Note: every value here is a machine-learned estimate of the named method's result; none was calculated or measured. Some random noise has been added.

When the Li_i defect at the Pd5B2/Si(111) interface (remark: an idealized interface) is treated with ML-r2SCAN meta-GGA, the segregation energy (negative when the best interface site is more stable than a site inside the semiconductor) is -1.16 eV.
Note on an extra F atom between lattice sites at the junction of ScNi (relaxed from COD 1523178) and Si(100) (remark: an idealized interface): minimum segregation energy (interface minus semiconductor interior, at the most favourable site) with ML-r2SCAN meta-GGA is -2.1 eV.
We consider hydrogen in an interstitial position adjacent to antimony substituting for tellurium in zincblende CdTe, for which the ML-HSE06 hybrid DFT E_bind (neutral defects, energy released on pairing) is 2.4 eV.
Turning to the interface between Pt(001) and delafossite-type PtCoO2(11-20) containing Cl at 0.45 monolayer coverage (remark: this method has passed no lab check, and failed one on pairs that react), the ML-r²SCAN+rVV10 relaxed separation energy per unit area amounts to about 1.18 J m⁻².
The entry for the Mn-Y pair (Mn(i)–Y(Ga)) in InGaZnO4 (P2/m, compositionally ordered alloy) records the ML-HSE06 hybrid DFT binding energy (positive if they attract) (between neutral defects) as 0.9 eV.
